A machine-learned model estimated all of the following values to approximate the stated functional; they are not calculations or measurements. Some random noise has been added.

For reference, the ML-predicted r2SCAN interfacial segregation energy (energy at the preferred interface site, taking the semiconductor interior as zero) for a single Al interstitial placed at the Sr-on-Si(111) interface (remark: an idealized interface) is about -3.2 eV.
We consider Se on a host lattice site at the Si(001) face beneath a layer of amorphous B0.9Hf0.1O1.55 (remark: an idealized interface; a learned potential made the glass), for which the ML-predicted r2SCAN interfacial dopant segregation energy is -0.65 eV.
The short answer is that the ML-predicted HSE06 binding energy (separated minus paired, all defects neutral) for a single Se atom replacing P next to Zn occupying one Ga site in zinc-blende GaP is 2.1 eV.
For the pair stabilization energy (energy saved by combining two neutral defects into a neutral complex) of vanadium at a site normally held by Si paired with Na on the Ge sublattice at nearest-neighbour distance in SiGe, ML-predicted HSE06 yields 2.79 eV.
For Ta(110) bonded to C-ended antiperovskite-type Ti3AlC(111) with a sheet density of 9.5e14 P atoms per cm² in between (remark: this method has passed no lab check, and failed one on pairs that react), ML-predicted r2SCAN+rVV10 gives the work of adhesion (energy per area to part the interface into relaxed surfaces, leaving the impurity where the energy is lower) as about 3.4 J/m².
With ML-predicted HSE06, the neutral-pair binding energy for the nearest-neighbour configuration of a single P atom replacing Si and the F interstitial in SiGe (F-43m) is 1.7 eV.
Result for Te at a site normally held by P and Be at a site normally held by Ga side by side in zinc-blende GaP (remark: all defects neutral), ML-predicted HSE06 level, defect-pair binding energy: 2.44 eV.
Q: What is the ML-predicted r2SCAN segregation energy (minimum dopant energy over interface sites minus its energy within the semiconductor) for the amorphous CaO/Si(001) heterointerface hosting interstitial Ag (remark: an idealized interface; a learned potential made the glass)? A: -1.44 eV.
The ML-predicted HSE06 data give the binding energy (energy released when two neutral defects form a neutral pair) for β-Si3N4 with the S-on-N substitution sitting right next to the Ag_i defect as 0.48 eV.
Result for Ru(0001)/GeO2(0001) (quartz structure) with B at an areal density of 6.0 nm^-2 between film and substrate (remark: not checked against measurements), ML-predicted r2SCAN level, relaxed work of adhesion: 0.7 J/m².
For the segregation energy (final minus initial energy as the dopant leaves the semiconductor interior for the best interface site) for the Zr interstitial located at the Ge(110)/Hf3Ge2 boundary (remark: an idealized interface), the ML-predicted r2SCAN value is about -3.3 eV.
